Learned estimates of DFT results:

Task: estimate the ML-r2SCAN+rVV10 result for Bi₅La₄Na (space group Immm).
Answer: unscreened Drude plasma frequency ħω_p 1.99 eV

Q: What does ML-r²SCAN give for CuIMn₃O₁₀Sn (space group P4₂/mbc) (at 300 K)?
A: The lattice contribution to the thermal conductivity is 5.8 W/m·K.

Q: What does ML-r²SCAN give for Ni2GeP (space group Pmc21)?
A: The zero-point energy is 39.9 meV atom⁻¹.

Q: What does ML-r2SCAN+rVV10 with HSE06 band edges give for Bi vacancy in Bi4Te3S3 (space group Pmc21) (in the growth that favours it most) (remark: further charges may be stable)?
A: The E_form at the VBM (q = +2) is 0.46 eV.

Q: What does ML-r2SCAN+rVV10 give for P21/m ZrS3(001) on F-43m CdTe(100), fit 2?
A: The dipole potential step across the interface is -0.22 eV.

Task: estimate the ML-r²SCAN result for Mn2InCr3S8 (space group R-3m).
Answer: constant-volume specific heat (Cv, 298 K) 0.491 J g⁻¹ K⁻¹

Q: What does ML-r2SCAN shifted to the HSE06 gap give for K₉O₈P₆Rh₃S₁₆ (space group P1̄)?
A: The direct absorption onset at α = 1 μm⁻¹ is 2.99 eV.

Q: What does ML-GGA-PBEsol give for Ge₁₇HfN₁₈Ti₃₆ (space group P6̄m2)?
A: The tensile modulus is 259 GPa.

Q: What does ML-r2SCAN+U give for SrV3(CO3)4 (space group P1)?
A: The S-wave velocity VS is 3.32 km/s.

Task: estimate the ML-r²SCAN result for AgScZn₁₄ (space group P4/mmm).
Answer: reflectance at a wavelength of 550 nm 76.9 %

Q: What does ML-r2SCANh give for As₅Cs₂PZn₅ (space group Cmcm)?
A: The predicted electronic band gap Eg with SOC included is 1.26 eV.

Q: What does ML-r²SCAN give for Al₃Ba₄Mg₂ (space group C2/m)?
A: The tensile modulus is 32.0 GPa.